Co (0001) contact to 1L-BiOCl by ML-r2SCAN+rVV10 → Wad (unrelaxed) 0.46 J/m2
Co (0001) contact to 1L-Bi2Te3 by ML-r2SCAN+rVV10 → Wad (unrelaxed) 1.39 J/m2
Ir (111) contact to 1L-MoSSe (Se side down) by ML-r2SCAN+rVV10 → Wad (unrelaxed) 1.17 J/m2
monolayer WS2 on CoSi2(111) by ML-r2SCAN+rVV10 → Wad (unrelaxed) 0.36 J/m2
TaC (100) contact to 1L-h-BN by ML-r2SCAN+rVV10 → Wad (unrelaxed) 0.42 J/m2
Ni (111) contact to 1L-MoSi2N4 by ML-r2SCAN+rVV10 → Wad (unrelaxed) 0.52 J/m2
Tl (10-10) contact to 1L-MoSi2N4 by ML-r2SCAN+rVV10 → Wad (unrelaxed) 0.30 J/m2
monolayer PbI2 on ZrSiSe by ML-r2SCAN+rVV10 → Wad (unrelaxed) 0.21 J/m2
monolayer GaSe on Ru(10-10) by ML-r2SCAN+rVV10 → Wad (unrelaxed) 1.25 J/m2
Sn (100) contact to 1L-GaTe by ML-r2SCAN+rVV10 → Wad (unrelaxed) 0.32 J/m2
ZrSiS contact to 1L-GeS by ML-r2SCAN+rVV10 → Wad (unrelaxed) 0.32 J/m2
Pb (110) contact to 1L-SnS2 by ML-r2SCAN+rVV10 → Wad (unrelaxed) 0.53 J/m2
Os (0001) contact to 1L-phosphorene by ML-r2SCAN+rVV10 → Wad (unrelaxed) 3.72 J/m2
monolayer ZrS2 on HfSiS by ML-r2SCAN+rVV10 → Wad (unrelaxed) 0.27 J/m2
NbSe2 contact to 1L-SnSe by ML-r2SCAN+rVV10 → Wad (unrelaxed) 0.44 J/m2
Mo (100) contact to 1L-WSi2N4 by ML-r2SCAN+rVV10 → Wad (unrelaxed) 1.01 J/m2
monolayer PtSe2 on AuIn2(111) by ML-r2SCAN+rVV10 → Wad (unrelaxed) 0.58 J/m2
Td-WTe2 contact to 1L-ZrSe2 by ML-r2SCAN+rVV10 → Wad (unrelaxed) 0.27 J/m2
monolayer BiOBr on IrO2(110) by ML-r2SCAN+rVV10 → Wad (unrelaxed) 0.74 J/m2
HfN (100) contact to 1L-α-In2Se3 (tetrahedral In down) by ML-r2SCAN+rVV10 → Wad (unrelaxed) 2.12 J/m2
Re (0001) contact to 1L-BiOBr by ML-r2SCAN+rVV10 → Wad (unrelaxed) 0.57 J/m2
Sn (101) contact to 1L-Sb2Te3 by ML-r2SCAN+rVV10 → Wad (unrelaxed) 0.44 J/m2
PdBi2 contact to 1L-PdS2 by ML-r2SCAN+rVV10 → Wad (unrelaxed) 0.39 J/m2
Pt3Sn (111) contact to 1L-PtS2 by ML-r2SCAN+rVV10 → Wad (unrelaxed) 1.21 J/m2